Estimates for ideal, clean interfaces

{"compound": "YGe (001) with a Zr3Te (110) overlayer", "method": "surrogate r2SCAN+rVV10", "work of separation (WoS) [J/m²]": 3.1}
{"compound": "Cd (0001) on a Ta-ended Ta2AlC (0001) substrate", "method": "surrogate r2SCAN+rVV10", "remark": "this method has passed no lab check, and failed one on pairs that react", "interfacial cleavage energy [J/m²]": 3.1}